Crystal  Space group  Case  Functional  Remark  Result
MnGeTeO6  P-31c  -  ML-r2SCAN+U  -  bulk modulus B 139 GPa
La₅Nb₂O₁₂  C2/m  temperature: 300  ML-r²SCAN  -  isotropic average of the lattice thermal conductivity tensor at 300 K without isotopic disorder (phonon Boltzmann equation, r2SCAN meta-GGA) 5.3 W/(m·K)
cubic LuNiSb(110)/cubic silicon(100) heterointerface, fit 4  -  -  ML-r2SCAN+rVV10 with HSE06 band edges  -  hole barrier from LuNiSb into Si 0.42 eV
YTa on top of a-Al₂O₃  -  -  ML-r²SCAN  a learned potential made the glass  W_sep (unrelaxed) 3.41 J m-2
Ta₃Y₂AgC  Amm2  -  ML-PBEsol  -  estimated band-gap energy 0.00 eV
Mn₃I₈  Cmmm  -  ML-r2SCAN+U  -  bulk modulus B 13.2 GPa
amorphous SiO₂/HfO₂ with a dipole layer of In oxide (10.9×10¹⁴ cations/cm²)  -  -  ML-r²SCAN  a learned potential made the glass; this method failed a lab check; the HfO2 is largely crystalline  threshold voltage shift -0.168 V
TiGeO4  Cmmm  Nb on Ti's site  an ML model of the study of a defect (r2SCAN, against HSE06's band edges)  further charges may be stable  ΔH_f of the defect at E_F = E_VBM + E_g/2 in its most favorable growth limit -0.38 eV